Compound  Functional  Remark  Young's modulus [GPa]
non-crystalline W0.55Cu0.31Ni0.14  ML-DFT (r2SCAN)  a learned potential made the glass; the modulus is about 15% above a fully relaxed glass's  172